Estimated by a model fitted to DFT

Compound & Method & Remark & Work of interfacial separation [J m-2] \\
\hline
SiTe$_2$(0001)/Cs$_2$TeBr$_6$(111) & ML-predicted r2SCAN+rVV10 & this method failed a lab check: work of separation & 0.22 \\